Estimates from a network trained on simulations for materials that may not exist

ML-r2SCAN predicts that Ba3BiN (Pm-3m) has a mean longitudinal polar phonon of 26.3 meV. ML-r2SCAN gives rhombohedral Ca1 O6 Te1 Zn2 (R3) a mean longitudinal polar phonon of 56.2 meV. ML-r2SCAN gives orthorhombic silver scandium tin sulfide (AgScSnS4) (Imma) a mean longitudinal polar phonon of 34.6 meV. ML-r2SCAN gives trigonal O12 Se3 Ti1 Zn1 (P-3c1) a mean longitudinal polar phonon of 62.2 meV. ML-r2SCAN predicts that triclinic As1 Ga1 O4 (P-1) has a mean longitudinal polar phonon of 67.9 meV. ML-r2SCAN gives monoclinic C13H12O3 (P21) a mean longitudinal polar phonon of 43.2 meV. ML-r2SCAN predicts that Ba2BiIrO6 (C2/m) has a mean longitudinal polar phonon of 42.7 meV. ML-r2SCAN predicts that orthorhombic palladium sulfide (PdS2) (Pnma) has a mean longitudinal polar phonon of 26.9 meV. ML-r2SCAN predicts that orthorhombic thulium titanium oxide (Tm2TiO5) (Pnma) has a mean longitudinal polar phonon of 73.2 meV. ML-r2SCAN+U predicts that orthorhombic Li2NiO2 has a mean longitudinal polar phonon of 80.4 meV. ML-r2SCAN predicts that monoclinic Ba3 O20 Se1 Si4 Zn6 (C2/m) has a mean longitudinal polar phonon of 47.2 meV. ML-r2SCAN+rVV10 and r2SCAN predicts that monoclinic Mg2 S1 Se1 (C2/m) has a mean longitudinal polar phonon of 43.2 meV. ML-r2SCAN+rVV10 and r2SCAN gives orthorhombic As4 O1 S3 Se4 (Pbam) a mean longitudinal polar phonon of 25.8 meV. ML-r2SCAN predicts that Ba3AlN3 (P21/c) has a mean longitudinal polar phonon of 40.6 meV. ML-r2SCAN gives rhombohedral As1 Be1 F8 K1 (R-3m) a mean longitudinal polar phonon of 37.7 meV. ML-r2SCAN gives trigonal B3 Co1 Gd1 Li1 O8 (P3) a mean longitudinal polar phonon of 69.3 meV. ML-r2SCAN+rVV10 and r2SCAN predicts that Ba2Cu4Sn3Se8S2 (P1) has a mean longitudinal polar phonon of 17.2 meV. ML-r2SCAN predicts that InAlTeO6 (P312) has a mean longitudinal polar phonon of 72.1 meV. ML-r2SCAN+rVV10 and r2SCAN predicts that monoclinic K1 O4 Pr1 Si1 (P21) has a mean longitudinal polar phonon of 53.4 meV. ML-r2SCAN gives monoclinic Be1 Ca1 P4 Si2 (Cc) a mean longitudinal polar phonon of 37.7 meV. ML-r2SCAN+rVV10 and r2SCAN predicts that rhombohedral Ca2 S1 Te1 (R3m) has a mean longitudinal polar phonon of 33.6 meV. ML-r2SCAN predicts that orthorhombic Ba1 N2 Si1 (Cmce) has a mean longitudinal polar phonon of 49.9 meV. ML-r2SCAN predicts that triclinic Na2 O7 Te2 (P-1) has a mean longitudinal polar phonon of 55.6 meV. ML-r2SCAN gives monoclinic strontium scandium gallium arsenide (Sr6Sc3GaAs8) (C2/m) a mean longitudinal polar phonon of 21.9 meV. ML-r2SCAN+rVV10 and r2SCAN predicts that monoclinic calcium scandium indium selenide (Ca2ScIn3Se6) (C2/m) has a mean longitudinal polar phonon of 20.7 meV. ML-r2SCAN+rVV10 and r2SCAN gives monoclinic Al1 As2 Li1 Se2 Sr3 (P2/m) a mean longitudinal polar phonon of 26.0 meV. ML-r2SCAN+U predicts that monoclinic lithium titanium oxide (LiTi2O4) (P2/m) has a mean longitudinal polar phonon of 75.3 meV. ML-r2SCAN gives orthorhombic H2 K1 O3 P1 (Pna21) a mean longitudinal polar phonon of 47.6 meV. ML-r2SCAN+rVV10 and r2SCAN predicts that tetragonal strontium magnesium mercury telluride (SrMg7Hg8Te16) (I-42d) has a mean longitudinal polar phonon of 14.9 meV. ML-r2SCAN+rVV10 and r2SCAN predicts that orthorhombic potassium cadmium chloride (K4CdCl6) (Imm2) has a mean longitudinal polar phonon of 24.6 meV. ML-r2SCAN+rVV10 and r2SCAN predicts that monoclinic O3 Se2 Sr6 Te1 (C2/m) has a mean longitudinal polar phonon of 34.3 meV. ML-r2SCAN gives orthorhombic Al3 Bi3 O18 Se3 W1 (Cmmm) a mean longitudinal polar phonon of 57.0 meV.